Values estimated by a neural network for known or invented materials (not calculations)

## CoSb$_4$P$_4$Ru$_2$ [P$\bar{1}$, #2]
ML-r²SCAN results
remark: without LO-TO splitting
top optical phonon: 393 cm-1

## SrPb$_2$Ir$_3$O$_{11}$ [Pn$\bar{3}$, #201]
ML-r²SCAN results
remark: without LO-TO splitting
top optical phonon: 668 cm-1

## Zr$_5$ScAl$_3$Ni$_3$ [I4mm, #107]
ML-r²SCAN results
remark: without LO-TO splitting
top optical phonon: 315 cm-1

## Mn$_2$GeO$_3$ [Pnma, #62]
ML-r²SCAN results
remark: without LO-TO splitting
top optical phonon: 605 cm-1

## CeHoFe$_2$W$_6$O$_{24}$ [Pm, #6]
ML-r²SCAN+U results
remark: without LO-TO splitting
top optical phonon: 1037 cm-1

## MgAu$_2$HF$_{11}$ [P2$_1$/c, #14]
ML-r²SCAN+rVV10 results
remark: without LO-TO splitting
top optical phonon: 1886 cm-1

## RbNaThF$_6$ [P$\bar{3}$, #147]
ML-r²SCAN results
remark: without LO-TO splitting
top optical phonon: 464 cm-1

## Y4ScBe8Re3B8 [P1]
ML-r²SCAN results
remark: without LO-TO splitting
top optical phonon: 868 cm-1

## LaYTe$_3$ [Pnma, #62]
ML-r²SCAN+rVV10 results
remark: without LO-TO splitting
top optical phonon: 185 cm-1

## BaGd$_2$PtO$_5$ [P4/mbm, #127]
ML-r²SCAN results
remark: without LO-TO splitting
top optical phonon: 730 cm-1

## Ba$_4$YF$_6$ [Imma, #74]
ML-r²SCAN results
remark: without LO-TO splitting
top optical phonon: 320 cm-1

## P$_2$Te [C2, #5]
ML-r²SCAN+rVV10 results
remark: without LO-TO splitting
top optical phonon: 459 cm-1

## Bi$_2$CoGeO$_6$ [P2$_1$/c, #14]
ML-r²SCAN+U results
remark: without LO-TO splitting
top optical phonon: 638 cm-1

## Sr$_3$SnTe$_4$ [R$\bar{3}$m, #166]
ML-r²SCAN results
remark: without LO-TO splitting
top optical phonon: 149 cm-1

## WPoO$_4$ [Pnna, #52]
ML-r²SCANh results
remark: without LO-TO splitting
top optical phonon: 887 cm-1

## Ti$_{16}$N$_{19}$ [Fmmm, #69]
ML-r²SCAN results
remark: without LO-TO splitting
top optical phonon: 740 cm-1

## Mg$_2$PaN$_3$ [C2/m, #12]
ML-r²SCAN results
remark: without LO-TO splitting
top optical phonon: 650 cm-1

## GeO(SO4) [Pnma]
ML-HSE06 results
remark: without LO-TO splitting
top optical phonon: 1292 cm-1

## ordered Al$_{0.5625}$In$_{0.1875}$Ga$_{0.25}$N [P$\bar{4}$3m, #215]
ML-r²SCAN+rVV10 results
remark: without LO-TO splitting
top optical phonon: 770 cm-1

## Eu$_3$Al$_5$Ga$_5$Cl$_3$ [P$\bar{6}$m2, #187]
ML-r²SCAN results
remark: without LO-TO splitting
top optical phonon: 362 cm-1

## Gd$_3$RuO$_7$ [Cmc2$_1$, #36]
ML-r²SCAN results
remark: without LO-TO splitting
top optical phonon: 769 cm-1

## Zr$_2$PON [P$\bar{3}$m1, #164]
ML-r²SCAN+rVV10 results
remark: without LO-TO splitting
top optical phonon: 625 cm-1

## ZrTi$_2$NbN$_4$ [P2/m, #10]
ML-r²SCAN results
remark: without LO-TO splitting
top optical phonon: 592 cm-1

## Ba$_2$HOBr [P3m1, #156]
ML-r²SCAN+rVV10 results
remark: without LO-TO splitting
top optical phonon: 908 cm-1